These calculated values have been blurred a little, so none is exact

compound & symmetry & case & method & remark & result \\
\hline
alpha-Al2O3 & R-3c & Hf on Al's site next to interstitial H & approximate HSE06 & - & (+2/0) defect level below the bottom of the conduction band 3.6 eV \\
wurtzite GaN & P6$_{3}$mc, hexagonal & Cd$_{Ga}$–Si$_{Ga}$ pair & approximate HSE06 & - & (+1/0) defect level below the bottom of the conduction band 3.05 eV \\
ordered Hf$_{0.5}$Zr$_{0.5}$O$_{2}$ & Pc, monoclinic & Mg$_{Hf}$–H$_{i}$ pair, compositionally ordered alloy & approximate HSE06 & the host may rearrange around Mg_Hf–H_i(+1) & (+1/-1) defect level below the bottom of the conduction band 4.12 eV \\
monoclinic HfO2 & P21/c & C on O's site next to Ca on Hf's site & approximate HSE06 & - & (-3/-4) defect level below the bottom of the conduction band 1.29 eV \\